Estimates, from a fitted model

For each compound: ML-estimated Debye temperature [K]; ML-estimated thermal conductivity [W/(cm K)]; ML-estimated modulus of elasticity [gigapascals]
Hf₃SiC₄ 468 0.16 290
Hf11In9Pt4 254 0.11 168
Dy2Hf1.94Ti0.06O7 462 0.017 245
CaFe4Ga12 356 0.09 146
NiCoGa₆ 345 0.18 142
Ag₆P₅O₂ 205 0.010 56
Pt₂CdEr 216 0.45 119
BiGdS₂O 224 0.019 84
Li2SiNi3 427 0.38 141
Ni₂Cd 299 0.35 135
CoTmSb₅ 258 0.11 107
SnGdTi 261 0.070 99
OsLuC₂ 378 0.18 279
ScAl5 514 0.56 124
V0.3Ti0.7 287 0.14 83
Ti₅Ge₂Al 467 0.074 197
Fe₅Al₂Lu 391 0.11 175
PtInBi 181 0.14 85
Bi₁.₆Pb₀.₄Pd 152 0.17 56
Ba₂Ag₅O₆ 216 0.012 63
Bi₂TiSr 164 0.049 58
CuGa₈La₂ 313 0.27 105
As₂Mn₃Te₆ 165 0.014 38.1
GaGe3HO8 464 0.038 127